These calculated values have been blurred a little, so none is exact

approximate hybrid DFT (HSE06) gives the complex formed by an Al vacancy defect and a Cl-for-O substitution (Vac_Al–Cl_O) in alpha-aluminum oxide (remark: Cl_O–v_Al can rearrange into a lower defect) a transition level above valence band (0/-1) of 1.74 eV. approximate hybrid DFT (HSE06) predicts that a C-for-O substitution (C_O) in monoclinic gallium(III) oxide has a transition level above valence band (-1/-2) of 4.09 eV. approximate hybrid DFT (HSE06) predicts that the complex formed by a substitutional Zn impurity and a substitutional Sn impurity (Zn_Si–Sn_Si) in diamond cubic silicon (Fd-3m) has a transition level above valence band (-1/-2) of 0.49 eV. approximate hybrid DFT (HSE06) predicts that Al on Si's site next to Mg on Si's site in 4H-SiC (P63mc) has a transition level above valence band (0/-1) of 0.52 eV. approximate hybrid DFT (HSE06) predicts that the complex formed by a Hf vacancy defect and a Ti-for-Hf substitution (Vac_Hf–Ti_Hf) in monoclinic hafnia (P2_1/c) (remark: Ti_Hf–v_Hf(-4) may not be converged; some electrons of Ti_Hf–v_Hf(-5) may be the host's own; Ti_Hf–v_Hf(-5) may not be converged; Ti_Hf–v_Hf can rearrange into a lower defect) has a transition level above valence band (-4/-5) of 5.34 eV. approximate hybrid DFT (HSE06) gives Ti on Mg's site next to interstitial H in MgO (Fm-3m) a transition level above valence band (+2/+1) of 3.77 eV.